A fitted model's guesses (not calculations).

crystal; symmetry; system; method; remark; result
hexagonal close-packed Mo; -; dilute Au impurity; ML-DFT (r2SCAN); -; E_sol relative to the pure solute element 0.94 eV
Hf; P63/mmc; dilute In solute; ML-DFT (r2SCAN); -; E_sol relative to the pure solute element -0.57 eV
GaN–a-B0.7La0.3O1.5 interface; -; -; ML-r²SCAN with hybrid band edges; "a learned potential made the glass; this method failed a lab check"; conduction band lineup (B0.7La0.3O1.5 measured from GaN) 3.33 eV
a-Ge–P–Te–Se (17 at.% Ge, 19 at.% P, 35 at.% Te and 29 at.% Se); -; -; ML-r²SCAN+rVV10; a learned potential made the glass; material density 4.60 g/cm3
yttrium palladium copper silicide Y2Pd3CuSi4; P-4m2; -; ML-DFT (r2SCAN); -; free-carrier plasma frequency 5.32 eV
Fe–Ni–B metallic glass (75 at.% Fe, 3 at.% Ni and 22 at.% B); -; -; ML-DFT (r2SCAN); a learned potential made the glass; material density 7.35 g/cm3
Th3B2C3; Cmmm; -; ML-r²SCAN+rVV10; -; bulk modulus K 145 GPa
In; I4/mmm; dilute Cu impurity; ML-DFT (r2SCAN); -; E_sol relative to the pure solute element 0.77 eV
TiCaGe2O6; P21/c; -; ML-DFT (r2SCAN); -; predicted Eg 2.38 eV
CoGe2O6; P42/mnm; (001) slab, from the bulk band edges; ML-hybrid DFT (HSE06); -; ionization energy 7.74 eV
strontium chromium selenide SrCr5Se8; Cm; (11-2) slab; ML-RPBE; -; energy of hydrogen adsorption with the revised Perdew–Burke–Ernzerhof (RPBE) functional 0.23 eV
TiPt8 contact on 3C-SiC(001); -; -; ML-DFT (r2SCAN); -; interface energy per unit area 0.35 J/m²